# Approximate values from a learned model (not simulated directly)

| compound | symmetry | method | remark | result |
|---|---|---|---|---|
| Sr0.5Ca0.5TiO3/NaSbO3 interface on La0.5Y0.5ScO3(001) | - | an ML model of a dielectric-dependent hybrid+SOC | this method failed a lab check | valence band offset ΔEv (positive if lower in NaSbO3) 0.83 eV |
| orthorhombic Ge2S3 (110) | #70 | ML-r²SCAN | - | IP 6.00 eV |
| a-Si0.42Al0.36B0.22O0.684N0.684 | - | ML-r²SCAN | a learned potential made the glass | εs 7.27 |
| hexagonal Lu3NiRhIn4 | #174 | ML-r²SCAN+rVV10 | - | estimated band gap 0.00 eV |